Estimates for ideal, clean interfaces

cubic FeCo(110)/cubic ZnGa2O4(110) / ML-estimated r²SCAN+rVV10 (remark: this method failed a lab check: work of separation) / work of separation (WoS): 1.86 J m⁻²
cubic SrHg(100)/cubic CsAu(110) / ML-estimated r²SCAN+rVV10 (remark: this method failed a lab check: work of separation) / work of separation (WoS): 0.88 J m⁻²
P42/mnm IrO2(110) on Pm-3m ScPt3(100) / ML-estimated r²SCAN+rVV10 / work of separation (WoS): 3.55 J m⁻²
orthorhombic perovskite GdGaO3(001)/cubic perovskite SrMnO3(110) / ML-estimated r²SCAN+rVV10 / work of separation (WoS): 2.68 J m⁻²
4H-CdBr2(0001)/tetragonal Li2CN2(101) / ML-estimated r²SCAN+rVV10 / work of separation (WoS): 0.27 J m⁻²
tetragonal Mo3B2(100)/cubic ZnTe(110) / ML-estimated r²SCAN+rVV10 (remark: this method failed a lab check: work of separation) / work of separation (WoS): 2.18 J m⁻²
orthorhombic Cu2SnTe3(010)/cubic YSb(100) / ML-estimated r²SCAN+rVV10 / work of separation (WoS): 0.69 J m⁻²
D019 Ti3Al(10-10)/MAX-phase Zr2InN(0001) / ML-estimated r²SCAN+rVV10 / work of separation (WoS): 3.92 J m⁻²
hexagonal GaN(10-10)/orthorhombic K2Se3(110) / ML-estimated r²SCAN+rVV10 / work of separation (WoS): 0.62 J m⁻²
cubic MgAu(110)/tetragonal CuGaS2(110) / ML-estimated r²SCAN+rVV10 (remark: this method failed a lab check: work of separation) / work of separation (WoS): 0.99 J m⁻²
matlockite-type BaHCl(001)/orthorhombic ZnCl2(010) / ML-estimated r²SCAN+rVV10 / work of separation (WoS): 0.62 J m⁻²
interface between Pb(001) and TiC(001) (rock salt type) / ML-estimated r²SCAN+rVV10 (remark: this method has passed no lab check, and failed one on pairs that react) / interfacial cleavage energy: 1.03 J m⁻²